These calculated values have been blurred a little, so none is exact.

For the pairing energy (F_O^{+} + Sc_Hf^{-} -> (F_O–Sc_Hf)^{0}, energy cost of separating the pair) for F on O's site next to Sc on Hf's site in monoclinic HfO2 (P21/c), the approximate DFT (r2SCAN) value is about 0.63 eV.
As for the Cl–vacancy complex (Cl_S–Va_S) in cubic zinc sulfide (remark: the host may rearrange around Cl_S–v_S(0)), the pairing energy (Cl_S^{+} + Va_S^{-} -> (Cl_S–Va_S)^{0}, energy cost of separating the pair) with approximate DFT (r2SCAN) comes out at 0.72 eV.
For the Si–H complex (Si_Hf–H_i) in HfO2 (hafnium oxide) (Pca21, orthorhombic), we find the approximate DFT (r2SCAN) pairing energy (Si_Hf^{0} + H_i^{+} -> (Si_Hf–H_i)^{+}, energy cost of separating the pair) to be 0.80 eV.
The entry for the Sr–vacancy complex (Sr_Hf–Va_O) in m-hafnium oxide records the approximate hybrid DFT (HSE06) pairing energy (Fermi energy at the conduction band edge, energy cost of separating the pair) as about -0.26 eV.
